Machine-learning estimates, not calculations

{"compound": "m-HfO2", "system": "C on Hf's site next to interstitial Li", "method": "ML-predicted HSE06", "binding energy (positive if they attract) (C_Hf(-2) + Li_i(+1) → C_Hf–Li_i(-1)) [eV]": 1.89}
{"compound": "diamond cubic Si", "system": "interstitial Cu paired with a single O interstitial at nearest-neighbour distance", "method": "estimated HSE06", "pair binding energy at total charge +1 [eV]": 0.28}
{"compound": "4H-SiC", "space_group": "P63mc", "system": "1NN complex of Zr at a site normally held by C with Cl occupying one Si site", "method": "ML-HSE06", "energy lowering upon pairing, Cl_Si(+2) + Zr_C(+1) → Cl_Si–Zr_C(+3) [eV]": 1.58}